Output of a DFT surrogate for known or invented materials (not calculations).

GaSr on amorphous ZrO2 by ML-r2SCAN (remark: a learned potential made the glass; this method failed a lab check) → effective work function 3.5 eV
V₃Zr deposited on a-SiO₂ by ML-r2SCAN (remark: a learned potential made the glass; this method failed a lab check) → effective work function 3.7 eV
BaCr₃In₃O₁₂Sr₂ in No. 15 by ML-r2SCAN+U (remark: without LO-TO splitting) → highest zone-center phonon 713 cm⁻¹
SrZnGa in C2/m by ML-r2SCAN → plasma frequency 3.9 eV
junction between AlAsSb (Sb fraction 0.625) and GaAsSb (Sb fraction 0.9375) on a (001) InP substrate by ML-HSE06 + spin-orbit coupling (remark: this method failed a lab check) → electron barrier from the first layer into the second 0.0 eV
cubic indium mononitride (210) by ML-r2SCAN+rVV10 → ionization energy 5.1 eV
amorphous Ge56Si20S24 by ML-r2SCAN (remark: a learned potential made the glass) → static dielectric constant 17
O₄Y₂ in No. 12, H in an interstitial position by an ML model of the study of a defect (r2SCAN, against HSE06's band edges) (remark: further charges may be stable) → defect's formation energy in mid-gap, under the growth that favours it 0.9 eV
junction between Al₀.₀₆₂₅Ga₀.₉₃₇₅As₀.₅₆₂₅Sb₀.₄₃₇₅ and InAs on a (001) In₀.₁₂₅Al₀.₈₇₅Sb substrate by ML-HSE06 + spin-orbit coupling (remark: this method failed a lab check) → hole barrier from the first layer into the second 0.4 eV
ω-hafnium metal, dilute solid solution of palladium by ML-r2SCAN → heat of solution from its element -0.3 eV
ordered In₁.₅Ga₀.₅O₃ in No. 8 by ML-GW (G₀W₀@r2SCAN) → estimated band gap 3.0 eV
titanium vanadium germanide Ti₈VGe₂ in No. 12 by ML-r2SCAN → formation energy -0.3 eV per atom
AgInSe₂(110) with a ZnCl₂(010) overlayer by ML-r2SCAN+rVV10 with HSE06 band edges → valence offset (film less substrate) -2.4 eV
Ge(001)/Pd₂B interface by ML-r2SCAN → interface energy 0.3 J/m²
Ca2Rh2Si in C2/c by ML-PBEsol → bulk modulus 89 GPa
intermetallic Mg₃Mn₇NbAg₅ in No. 7 by ML-r2SCAN → mean linear thermal expansion at 300 K 17 ppm/K